Output of a DFT surrogate for possibly hypothetical materials (not calculations):

According to an ML model of a dielectric-dependent hybrid with spin–orbit coupling, a PbHfO3/SrTiO3 heterostructure, strained to PbSnO3 (001) (remark: this method failed a lab check) has a hole barrier from the first layer into the second of 0.45 eV. According to an ML model of a dielectric-dependent hybrid with spin–orbit coupling, a NaTa0.5Sb0.5O3/Ca0.5Pb0.5SnO3 heterostructure, strained to Ca0.5Pb0.5SnO3 (001) (remark: this method failed a lab check) has a hole barrier from the first layer into the second of -1.13 eV. At the ML model of a dielectric-dependent hybrid with spin–orbit coupling level, a β-Al1.25In0.25Ga0.5O3/β-Al1.25Ga0.75O3 heterostructure, strained to β-AlIn0.5Ga0.5O3 (−201) (remark: this method failed a lab check) shows a hole barrier from the first layer into the second of 0.12 eV. According to an ML model of a dielectric-dependent hybrid with spin–orbit coupling, a β-Al0.5In0.5GaO3/β-Al1.5In0.5O3 heterostructure, strained to β-Al1.5Ga0.5O3 (001) (remark: this method failed a lab check) has a hole barrier from the first layer into the second of 0.50 eV. According to an ML model of a dielectric-dependent hybrid with spin–orbit coupling, a β-Al1.25In0.25Ga0.5O3/β-Al1.5Ga0.5O3 heterostructure, strained to β-Al0.5In0.25Ga1.25O3 (010) (remark: this method failed a lab check) has a hole barrier from the first layer into the second of -0.01 eV. At the ML model of a dielectric-dependent hybrid with spin–orbit coupling level, a LaSc0.75In0.25O3/La0.5Y0.5Al0.25Lu0.75O3 heterostructure, strained to Sr0.5Pb0.5TiO3 (001) (remark: this method failed a lab check) shows a hole barrier from the first layer into the second of -0.38 eV. At the ML model of a dielectric-dependent hybrid with spin–orbit coupling level, BiScO3/Ba0.5Pb0.5TiO3 on KNbO3(001) (remark: this method failed a lab check) shows a hole barrier from the first layer into the second of 0.03 eV. At the ML model of a dielectric-dependent hybrid with spin–orbit coupling level, a PbSnO3/BiAl0.5Sc0.5O3 heterostructure, strained to La0.5Bi0.5ScO3 (001) (remark: this method failed a lab check) shows a hole barrier from the first layer into the second of -0.04 eV. According to an ML model of a dielectric-dependent hybrid with spin–orbit coupling, a β-Al0.25Ga1.75O3/β-Al1.25In0.25Ga0.5O3 heterostructure, strained to β-AlGaO3 (−201) (remark: this method failed a lab check) has a hole barrier from the first layer into the second of 0.04 eV. At the ML model of a dielectric-dependent hybrid with spin–orbit coupling level, a La0.5Bi0.5Al0.5Lu0.5O3/KTaO3 heterostructure, strained to PbSnO3 (001) (remark: this method failed a lab check) shows a hole barrier from the first layer into the second of 0.60 eV. At the ML model of a dielectric-dependent hybrid with spin–orbit coupling level, Ba0.5Ca0.5Hf0.25Ti0.75O3/K0.5Ag0.5Ta0.5Nb0.5O3 on GdScO3(001) (remark: this method failed a lab check) shows a hole barrier from the first layer into the second of -0.29 eV. According to an ML model of a dielectric-dependent hybrid with spin–orbit coupling, a β-Al0.75Ga1.25O3/β-Al0.5In0.5GaO3 heterostructure, strained to β-Al1.5Ga0.5O3 (−201) (remark: this method failed a lab check) has a hole barrier from the first layer into the second of -0.61 eV.